| Crystal | Theory | Valence band offset of the film with respect to the substrate [eV] |
|---|---|---|
| trigonal BaMg2As2(0001)/cubic ZnAl2S4(110) junction | ML-r²SCAN+rVV10 with HSE06 band edges | 2.17 |
| hexagonal WS2(0001)/cubic CdTe(111)B junction, coincidence cell 2 | ML-r²SCAN+rVV10 with HSE06 band edges | -0.49 |
| cubic CdTe(110)/hexagonal AlN(10-10) junction, coincidence cell 2 | ML-r²SCAN+rVV10 with HSE06 band edges | 1.63 |
| trigonal InSiTe3(0001)/cubic CaO(100) junction | ML-r²SCAN+rVV10 with HSE06 band edges | 0.18 |